These calculated values have been blurred a little, so none is exact

Within approximate HSE06, substitutional C on the O sublattice paired with a F atom occupying an O site in monoclinic HfO2 is found to have a transition level for +4/+2 relative to the VBM of 2.13 eV.
Within approximate HSE06, the W-on-Mo substitution directly beside O occupying one S site in 2H-MoS2 is found to have a binding energy (attraction positive) for O_S(0) + W_Mo(0) → O_S–W_Mo(0) of 0.06 eV.
Within approximate HSE06, the first-neighbour pair formed by a single La atom replacing Hf and the N_O substitutional defect in HfZrO4 (space group Pc) (an ordered alloy) is found to have a fixed-charge binding energy (q = 0) of 0.4 eV.
The Al_B-O_N complex in h-BN (space group P63/mmc) was studied in approximate HSE06, where its binding energy with the Fermi level at mid-gap equals 1.41 eV.
Within approximate HSE06, Y occupying one Hf site adjacent to a single O vacancy in hafnon, HfSiO4 is found to have a binding energy (positive if they attract) (between neutral defects) of 3.46 eV.
Within approximate HSE06, a Hf_Al substitution next to S on the N site in wurtzite AlN is found to have a charge-neutral pair binding energy of 1.53 eV.
Within approximate r2SCAN, the H interstitial in charge state +1 in Al2O3 (space group R-3c) (corundum) is found to have a long-range migration barrier (in all three dimensions) of 0.88 eV.
Within approximate HSE06, the Li_Zn-V_In complex in InGaZnO4 (space group P2/m) (an ordered alloy) (remark: Li_Zn–v_In(0) can rearrange into a lower defect; the host may rearrange around Li_Zn–v_In(0); Li_Zn–v_In can rearrange into a lower defect; the host may rearrange around v_In(0)) is found to have a binding energy (positive if they attract) (between neutral defects) of 0.7 eV.
Within approximate HSE06, the nearest-neighbour configuration of Zr substituting for In and N at a site normally held by O in c-In2O3 is found to have a pair binding energy at total charge 0 of 0.24 eV.
An extra, interstitial N atom beside a C atom at an interstitial site in diamond cubic Si (space group Fd-3m) was studied in approximate HSE06, where its binding energy (positive if they attract) (Fermi level at the conduction band's bottom) equals 3.19 eV.
Within approximate HSE06, a complex of the N_O substitutional defect and Ti occupying one Zr site at nearest-neighbour separation in monoclinic ZrO2 (remark: N_O–Ti_Zr(+5) may not be converged) is found to have a +5/+4 transition level relative to the CBM (downward) of 4.02 eV.
The Ga_Si-H_i complex in SiGe, ordered as zinc blende (the real alloy is random) was studied in approximate HSE06, where its binding energy (positive if they attract) (Ga_Si(-1) + H_i(+1) → Ga_Si–H_i(0)) equals 0.43 eV.
Within approximate HSE06, Sn on Ga's site next to Sn on Ga's site in hexagonal GaN is found to have a binding energy for E_F pinned at mid-gap of -0.46 eV.
A complex of one O atom in place of a host As atom and Si on the Al sublattice at nearest-neighbour separation in zinc-blende AlAs was studied in approximate HSE06, where its binding energy of the pair in charge state +2 equals -0.62 eV.
Al substituting for Si paired with an O_i interstitial in 4H-SiC (space group P63mc) was studied in approximate HSE06, where its energy lowering upon pairing, Al_Si(-1) + O_i(+1) → Al_Si–O_i(0) equals 1.24 eV.
Mo occupying one W site in the first coordination shell of the W monovacancy in bulk 2H-WS2 was studied in approximate HSE06, where its equilibrium binding energy at the valence band's top equals 0 eV.